Surrogate-model predictions.

[ML-DFT (r2SCAN)] MoB (space group I41/amd): plasma frequency = 5.54 eV
[ML-r²SCAN and r²SCAN+rVV10] W2SSe3 (space group No. 156): electronic permittivity = 11.6
[ML-DFT (r2SCAN)] HfNB4 (space group P6/mmm), (10-13) surface: surface energy = 1.70 J/m2
[ML-r²SCAN+rVV10] Cs4Hf2OF12 (space group No. 1): predicted band gap = 4.56 eV
[ML-DFT (r2SCAN)] NbMoRh6 (space group No. 123), (001)-oriented surface: work function = 4.43 eV
[ML-r²SCAN+rVV10 with HSE06 band edges] TiSe2/1L SnO contact (remark: this method failed a lab check): electron barrier = 3.02 eV
[ML-r²SCAN+rVV10] NbSi2(11−21) covered by Zn(0001) (remark: this method failed a lab check): work of separation = 2.01 J/m²
[ML-DFT (r2SCAN)] Sr2MgTeO6 (space group No. 14), for T = 300 K: isotopically pure lattice thermal conductivity = 3.05 W/(m K)
[ML-DFT (r2SCAN)] CsNb(AsO4)2 (space group No. 12): formation energy = -1.95 eV/atom
[ML-DFT (r2SCAN)] Li6Th3Ta6NbPt7 (space group No. 38), (013)-oriented surface: work function = 3.52 eV
[ML-r²SCAN+rVV10] C13H14N4O4 (space group No. 2): mean electron effective mass = 8.5 m_e
[ML-r²SCAN+rVV10] Pm-3m NdZn(100) on Fm-3m NaCl(100) (remark: this method failed a lab check): work of separation = 0.48 J/m²